crystal	space group	functional	distance to the next conduction band of its spin [eV]
Cl6 Cs2 Mn1 Sr1	Fm-3m, #225	ML-r2SCAN+U+rVV10	0.02